Estimates, from a fitted model

For each compound: ML-estimated atomic volume [Å^3]; ML-estimated Debye temperature Θ_D [K]; ML-estimated formation energy [eV/atom]; ML-estimated highest zone-center phonon frequency [cm-1]
SnS16I3.8O0.2: 30.2, 151, -0.07, 621
PErH2F10: 12.75, 250, -2.9, 1771
Ag2Mg(SO4)2: 12.52, 339, -1.6, 1208
Na0.1Li0.9Sm2OsO6: 11.99, 396, -2.7, 747
GaHgF6: 13.24, 236, -2.2, 592
ClLiO4SiSr2: 14.69, 419, -3.1, 991
La0.5Sr0.45Ca0.05FeO1.05S1.95: 18.26, 308, -1.8, 567
Na2Mn2Ge3H4S12: 20.6, 259, -0.66, 1134
KPO2(SeO3) (Pbcm, #57): 14.76, 322, -1.9, 1113
Na2Sm3Hf3OF21: 13.55, 307, -4.0, 643
Tm2WO6: 12.20, 408, -3.3, 860
Rb2TeBr4I2: 37.9, 123, -1.0, 195
Sb5Ag3O14: 13.11, 371, -1.3, 796
Sr2YWBr4.8O1.2 (P21/c): 27.1, 185, -2.2, 431
Ru1.98Nb0.02O3: 10.35, 524, -1.0, 672
Rb2KMnC6Ir6: 18.42, 235, -0.01, 1213
CdV4O9: 12.56, 415, -2.4, 1004
CeCoN2: 12.50, 447, -1.1, 698
CdAg2GeSe4: 25.8, 179, -0.35, 279
DyAgNi: 18.75, 231, -0.32, 211
Eu2P3Ni8 (P42/nmc, #137): 13.86, 327, -0.74, 377
SrLa2Si3O10: 13.50, 458, -3.5, 1016
AgH5Mo3SBrN: 12.88, 252, -0.33, 2152
BaFe0.9Co0.1O3: 12.89, 405, -2.3, 585
Co3Cu9Nd2P7: 13.94, 366, -0.57, 374
NaSr2Ni3O6: 12.50, 398, -2.0, 637
Sr0.01Ca0.99V4O9 (P2/c, #13): 12.40, 460, -2.7, 1011
Ce2W4O11 (C2/c): 12.85, 373, -2.6, 795
Ba3FeNb2O9: 13.70, 424, -3.0, 775
Be3Fe2.4Mn1.6Si3SeO12: 12.16, 549, -2.5, 1081
MgZr11O20: 12.05, 547, -3.6, 716
ZnGeF6: 12.07, 370, -2.7, 662